{"formula": "Hf₂ScNaS₆", "sg": "C2/m", "case": "Sc-on-Na antisite defect", "xc": "ML-HSE06 hybrid DFT", "remark": "further charges may be stable", "donor level (1+/0) above Ev [eV]": 2.36}
{"formula": "PbCd8Hg3Se12", "sg": "P1", "case": "(1-14) surface", "xc": "ML-r2SCAN meta-GGA", "surface energy per unit area [J/m^2]": 0.27}